Surrogate-model predictions for materials that may not exist (not first-principles results):

Formula  Space group  System  Theory  Surface energy [J/m²]
Zr₄PtCu  P4/mmm  (110) facet  ML-r²SCAN  1.83
SrMg₃Al₈  P3m1  (0001) facet  ML-r²SCAN  0.80